Surrogate-model predictions

compound & functional & remark & work of separation [J m⁻²] \\
\hline
Fm-3m NiSi2(110) on Fm-3m Al(110) & ML-r²SCAN+rVV10 & - & 2.12 \\
vanadium diboride (10$\bar{1}$2) on tantalum dioxide (100) & ML-r²SCAN+rVV10 & - & 1.98 \\
hafnium nitride (100) on Ni$_{2}$In$_{3}$(0001) & ML-r²SCAN+rVV10 & - & 1.76 \\
C2/m Ga2O3(100) on Pcca BiGaO3(010) & ML-r²SCAN+rVV10 & - & 0.33 \\
Al-terminated aluminum diboride (0001) (aluminium diboride structure)/lead(111) interface & ML-r²SCAN+rVV10 & this method has passed no lab check, and failed one on pairs that react & 1.03 \\
Fm-3m TaC(100) on R-3 Mo3Te4(10-11) & ML-r²SCAN+rVV10 & - & 1.07 \\
indium phosphide (100) on beryllium telluride (100) & ML-r²SCAN+rVV10 & - & 2.02 \\
P21/m HfTe3(001) on R32 Ni3Se2(10-11) & ML-r²SCAN+rVV10 & - & 0.56 \\